Surrogate-model predictions for known or invented materials

ML-r2SCAN run on Sm3LiGeO7 in P63 finished: abs(dh) = 4.70 pC/N
ML-r2SCAN run on CdCa3S2O10 (100) in C2/m finished: estimated Eg(surface) = 3.94 eV
ML-r2SCAN+rVV10 with HSE06 band edges run on AgAlTe2 in I-42d, Te on Al's site, in the growth that favours it most (remark: further charges may be stable) finished: formation energy (charge 0, Fermi level at VBM) = 1.54 eV
ML-r2SCAN run on Zn3Rh2Sr in C2/m finished: absorption cross section per unit volume of a small sphere in water from 400 to 700 nm = 19.3 μm²/μm³
ML-r2SCAN run on Ag5LaSr2Se6 in C2/m finished: Debye temperature (ΘD) = 201 K
ML-r2SCAN run on Ga5Ba4 in P63/mmc finished: ρ0λ along the best axis = 32.2 ×10⁻¹⁶ Ω m²
ML-r2SCAN with HSE06 band edges run on YRh/SiGe(001) (remark: this method failed a lab check) finished: hole injection barrier = 0.60 eV
ML-r2SCAN run on Zn2Co18Ni3Sb4Pd17 in P1 finished: density of states at the Fermi energy = 0.544 per eV per atom
ML-DD-r2SCANH with spin-orbit coupling run on Zn4SrTe5 in P3m1 finished: DD-r2SCANH minimum direct gap minus fundamental gap = 0.005 eV
ML-r2SCAN+U+rVV10 run on Sc3LaC4O12F4 in P21/c finished: cell volume per atom = 11.5 Å³/atom
ML-r2SCAN run on Zn2As2O7 in C2/c finished: universal anisotropy index (5G_V/GR + KV/KR − 6) = 0.89
ML-r2SCAN+rVV10 with HSE06 band edges run on wurtzite-stannite Cu2CdSiS4(010) with a trigonal BaMg2As2(0001) overlayer finished: band offset CBM(BaMg2As2) − CBM(Cu2CdSiS4) = 0.39 eV